Approximate values: calculated results with some random noise added.

The approximate r2SCAN with hybrid band edges functional places the conduction-band edge of Mg1O0.61N0.26 above that of InGaAs2 for amorphous Mg1O0.61N0.26 on InGaAs2 (remark: a learned potential made the glass; this method failed its lab check) at 1.0 eV.
With exchange and correlation described by approximate r2SCAN+rVV10 with HSE06 band edges, the conduction-band edge of WSeS above that of PtSe2 for a WSeS/PtSe2 heterobilayer is about 0.23 eV.
The E_CBM - E(0/−1) obtained with approximate HSE06 for interstitial H next to interstitial O in α-quartz SiO2 (P3221) is 4.95 eV.
This section concerns Cl as an interstitial at the interface of Ge on Si(110) (0.8×10¹⁴ per cm²) (remark: another sort of site lies lower), whose interface segregation energy E_seg with respect to bulk Ge in approximate r2SCAN is 0.00 eV.
If you need the E_CBM - E(+2/0) for N_O-N_O in beta-gallia (C2/m), approximate HSE06 gives 2.3 eV.
Approximate HSE06 predicts the binding energy of the complex for neutral pair from neutral constituents (energy cost of separating the pair) for Ge_Y-H_i in bixbyite yttrium(III) oxide to be about 3.4 eV.
